Surrogate-model predictions

Task: estimate the ML-HSE06 result for a Ga_i interstitial next to an extra, interstitial Ga atom in wurtzite GaN (P63mc).
Answer: neutral binding energy 1.37 eV

Task: estimate the surrogate HSE06 result for a nearest-neighbor pair of rhenium on the aluminum site and substitutional lutetium on the lanthanum sublattice in rhombohedral LaAlO3.
Answer: association energy for Lu_La(0) + Re_Al(+4) → Lu_La–Re_Al(+4) 0.1 eV

Q: What does ML-predicted HSE06 give for a single Zr atom replacing Hf and Lu substituting for Hf on neighbouring sites in HfO2 (Pca21)?
A: The energy gain upon Lu_Hf(+1) + Zr_Hf(0) → Lu_Hf–Zr_Hf(+1) is 0.01 eV.

Q: What does ML-estimated HSE06 give for an extra Na atom between lattice sites with one C atom in an interstitial position as its nearest neighbour in ZrSiO4 (I41/amd)?
A: The binding energy (positive if they attract) (C_i(+1) + Na_i(+1) → C_i–Na_i(+2)) is -0.09 eV.

Task: estimate the estimated HSE06 result for Hf substituting for Ge next to Be at an interstitial site in α-quartz GeO2 (P3121).
Answer: binding energy for E_F pinned at the host's own trapped hole's level 0.14 eV

Task: estimate the ML-estimated HSE06 result for the 1NN complex of La at a site normally held by Al with substitutional Sc on the Al site in wurtzite AlN (P63mc).
Answer: binding energy (positive if they attract) (La_Al(0) + Sc_Al(0) + e⁻ → La_Al–Sc_Al(-1)) 0.06 eV

Task: estimate the estimated HSE06 result for the 1NN complex of Ta at a site normally held by La with Mn on the La sublattice in hexagonal La2O3 (P-3m1).
Answer: binding energy of the pair in charge state 0 0.92 eV

Task: estimate the ML-HSE06 result for the Bi_Si-C_i pair in 4H-SiC (P63mc).
Answer: binding energy of the pair in charge state -1 1.3 eV

Task: estimate the estimated HSE06 result for the Ca-on-Al substitution directly beside Ni at an interstitial site in α-Al2O3 (R-3c).
Answer: binding energy associated with Ca_Al(-1) + Ni_i(+2) → Ca_Al–Ni_i(+1) 1.22 eV

Task: estimate the ML-estimated HSE06 result for the first-neighbour pair formed by one Mg atom in place of a host Zr atom and the Ba_Zr substitutional defect in monoclinic ZrO2.
Answer: binding energy (positive if they attract) (Ba_Zr(0) + Mg_Zr(-2) → Ba_Zr–Mg_Zr(-2)) 1.54 eV

Task: estimate the surrogate HSE06 result for the nearest-neighbour configuration of one Na atom in place of a host Zr atom and Ta occupying one Hf site in Hf0.5Zr0.5O2 in hafnia's polar orthorhombic form, with Hf and Zr in alternate (001) planes.
Answer: defect-pair binding energy for Na_Zr(-3) + Ta_Hf(-3) → Na_Zr–Ta_Hf(-6) -0.94 eV

Task: estimate the ML-HSE06 result for Li occupying one Ga site adjacent to Cu at an interstitial site in β-Ga2O3.
Answer: charge-conserving binding energy for Li_Ga(0) + Cu_i(+2) → Li_Ga–Cu_i(+2) 1.38 eV